Mg₂₄Sc₅Mn (Pmmn); ML-DFT (r2SCAN); ε_2^inter(2 eV) 17.0
LaZr₂ (P6/mmm); ML-DFT (r2SCAN); ε_2^inter(2 eV) 27.0
MnCo2Si2 (C2/m); ML-DFT (r2SCAN); ε_2^inter(2 eV) 20.1
Sc₃In₃Al₂ (P-62m); ML-DFT (r2SCAN); ε_2^inter(2 eV) 20.0